Estimated by a model fitted to DFT

rhombohedral Zr₃O (11-23) covered by cubic ScPt₃ (110) was studied in ML-predicted r²SCAN+rVV10, where its interface separation energy equals 4.83 J/m2.

Within ML-predicted r²SCAN+rVV10, Fm-3m Ca(110) on Fm-3m PtIn2(110) is found to have an interface separation energy of 2.08 J/m2.

Within ML-predicted r²SCAN+rVV10, orthorhombic Na₂PtO₂ (001) covered by orthorhombic RbO (011) is found to have an interface separation energy of 0.63 J/m2.

Fm-3m TiC(100) on C2/m SrBi2O4(100) was studied in ML-predicted r²SCAN+rVV10 (remark: this method failed a lab check: work of separation), where its interface separation energy equals 0.56 J/m2.